formula & symmetry & theory & result \\
\hline
monoclinic InBeRbCl₄ & P2₁/m, #11 & ML-r2SCAN+rVV10 & hole mass 1.5 m_e \\
rhombohedral Mn₃CSb & R-3m, #166 & ML-r2SCAN & predicted band gap 0.0 eV \\